Surrogate-model predictions

Compound, Functional, Remark, Work of interfacial separation [J m⁻²]
orthorhombic SrBi2Ta2O9 (100) deposited on cubic GaP (100), estimated r²SCAN+rVV10, -, 1.8
P63/mcm Zr5Si3(10-10) on P4/mmm CoPt(001), estimated r²SCAN+rVV10, -, 5
B1 LiF (100) deposited on tetragonal PdS (001), estimated r²SCAN+rVV10, -, 0.3
tetragonal NbTe4 (100) deposited on chalcopyrite AgAlTe2 (101), estimated r²SCAN+rVV10, this method failed a lab check: work of separation, 0.3
hexagonal YB2 (11-20) deposited on tetragonal HfH2 (101), estimated r²SCAN+rVV10, -, 2.3
hexagonal LaCu2 (10-11) deposited on tetragonal Pd4S (100), estimated r²SCAN+rVV10, -, 3.3
P21/c TaON(100) on Immm Rb2PtS2(001), estimated r²SCAN+rVV10, -, 0.6
hexagonal Pt2B (0001) deposited on body-centered cubic V (110), estimated r²SCAN+rVV10, -, 5.2
monoclinic As2Se3 (010) deposited on orthorhombic ThSe2 (101), estimated r²SCAN+rVV10, -, 0.3
cubic ZnTe (111)B deposited on cubic AlSb (111)B, estimated r²SCAN+rVV10, -, 0.8
cubic Laves phase ScNi2 (111) deposited on rhombohedral CsICl2 (01-12), estimated r²SCAN+rVV10, this method failed a lab check: work of separation, 2.7
cubic Nb3Sn (110) deposited on cubic SrO (100), estimated r²SCAN+rVV10, this method failed a lab check: work of separation, 1.6